Crystal	Space group	System	Theory	Remark	Result
LiSnO2	P6_3/mmc	-	ML-r2SCANh	without LO-TO splitting	maximum zone-center phonon frequency (no LO-TO splitting) 620 cm⁻¹
Hf0.5La0.39Si0.11O0.524N0.854 glass	-	-	ML-r²SCAN	a learned potential made the glass	zero-frequency dielectric constant 24
Y3AlN2	P6_3/mmc	(0001) slab	ML-r²SCAN	-	surface energy per unit area 1.5 J m⁻²
Ca2YNbO6	F-43m	-	ML-r²SCAN	-	static ε_r 28